{"compound": "Bi2Be9Te6", "space_group": "I213, no. 199", "method": "ML-r2SCAN+rVV10", "E_f [eV atom⁻¹]": -0.13}
{"compound": "CsMgAl2In3F12", "space_group": "Pnma", "method": "ML-DFT-r2SCAN", "E_f [eV atom⁻¹]": -3.13}
{"compound": "Cs2IrAgH6", "space_group": "P-3m1", "method": "ML-DFT-r2SCAN", "E_f [eV atom⁻¹]": -0.32}
{"compound": "YPSe3Te", "space_group": "P-1, no. 2", "method": "ML-r2SCAN+rVV10", "E_f [eV atom⁻¹]": -0.88}
{"compound": "Rb2InNiO4", "space_group": "P2/m, no. 10", "method": "ML-r2SCAN+U", "E_f [eV atom⁻¹]": -1.46}
{"compound": "ordered Na0.5K0.5PbCl3", "space_group": "Amm2, no. 38", "method": "ML-r2SCAN+rVV10", "E_f [eV atom⁻¹]": -1.73}
{"compound": "Fe2Zn3B", "space_group": "P-3m1, no. 164", "method": "ML-DFT-r2SCAN", "E_f [eV atom⁻¹]": 0.03}
{"compound": "Ag3Sr4Te7", "space_group": "P3m1", "method": "ML-r2SCAN+rVV10", "E_f [eV atom⁻¹]": -1.10}
{"compound": "La13Te2C56", "space_group": "P-31m", "method": "ML-r2SCAN+rVV10", "E_f [eV atom⁻¹]": -0.25}
{"compound": "Mg2BaZn3", "space_group": "Fmmm, no. 69", "method": "ML-DFT-r2SCAN", "E_f [eV atom⁻¹]": -0.12}
{"compound": "La6Y2Al3In4", "space_group": "Pm-3m, no. 221", "method": "ML-DFT-r2SCAN", "E_f [eV atom⁻¹]": -0.50}
{"compound": "HgTi2O5", "space_group": "Cmcm, no. 63", "method": "ML-DFT-r2SCAN", "E_f [eV atom⁻¹]": -2.54}
{"compound": "Rb2ScF5", "space_group": "Pnma, no. 62", "method": "ML-DFT-r2SCAN", "E_f [eV atom⁻¹]": -3.69}
{"compound": "Na8SrPb3Ge4S16", "space_group": "I-4m2, no. 119", "method": "ML-DFT-r2SCAN", "E_f [eV atom⁻¹]": -1.06}
{"compound": "Zr6TaIn5", "space_group": "Cmmm", "method": "ML-DFT-r2SCAN", "E_f [eV atom⁻¹]": -0.30}
{"compound": "Cs3RuF7", "space_group": "P4/mbm, no. 127", "method": "ML-DFT-r2SCAN", "E_f [eV atom⁻¹]": -2.66}
{"compound": "Fr3OAt", "space_group": "P63/mmc, no. 194", "method": "ML-DFT-HSE06", "E_f [eV atom⁻¹]": -1.18}
{"compound": "Zr8C4N3", "space_group": "C2/m", "method": "ML-DFT-PBEsol", "E_f [eV atom⁻¹]": -1.35}
{"compound": "Sc2CeO5", "space_group": "Pnma, no. 62", "method": "ML-DFT-r2SCAN", "E_f [eV atom⁻¹]": -3.70}
{"compound": "CeHClBr", "space_group": "P-3m1, no. 164", "method": "ML-r2SCAN+rVV10", "E_f [eV atom⁻¹]": -1.91}
{"compound": "Li2SnF4", "space_group": "P4122, no. 91", "method": "ML-DFT-r2SCAN", "E_f [eV atom⁻¹]": -2.79}
{"compound": "ScHf2Ir4Zn", "space_group": "R-3m, no. 166", "method": "ML-DFT-r2SCAN", "E_f [eV atom⁻¹]": -0.92}
{"compound": "AgBi2NbO6", "space_group": "R3, no. 146", "method": "ML-DFT-r2SCAN", "E_f [eV atom⁻¹]": -1.68}
{"compound": "CaHfMn", "space_group": "P4/nmm, no. 129", "method": "ML-DFT-r2SCAN", "E_f [eV atom⁻¹]": 0.08}